ML estimates for possibly hypothetical materials (not first-principles results)

[ML-r2SCAN meta-GGA] Tl8Ta8O27 in P-4m2, neutral O vacancy, O-rich: ΔE_f = 0.39 eV